Surrogate-model predictions

We ran ML-r2SCAN+rVV10 on Ag(111)/SrF₂(110) (remark: this method failed a lab check: work of separation) and found that its ideal work of separation is 0.41 J/m^2.
We ran ML-r2SCAN+rVV10 on RuO₂(100)/CuGaS₂(110) (remark: this method failed a lab check: work of separation) and found that its ideal work of separation is 0.81 J/m^2.
When P6/mmm LaCu2(10-11) on I-4 ZnAl2Se4(100) is calculated with ML-r2SCAN+rVV10 (remark: this method failed a lab check: work of separation), the ideal work of separation is 1.01 J/m^2.
When TiN(001)/C-terminated antiperovskite-structured Ti₃AlC(001) is calculated with ML-r2SCAN+rVV10 (remark: this method has passed no lab check, and failed one on pairs that react), the ideal work of separation is 3.04 J/m^2.